Estimates for ideal, clean interfaces

Formula; Method; Remark; Work of separation per unit area [J m-2]
CrSi2-type TaGe2(10-10)/monoclinic LaNbO4(110) interface; surrogate r2SCAN+rVV10; this method failed a lab check: work of separation; 1.56
Pnma IrSi(101) on P63/mmc La(0001); surrogate r2SCAN+rVV10; -; 3.21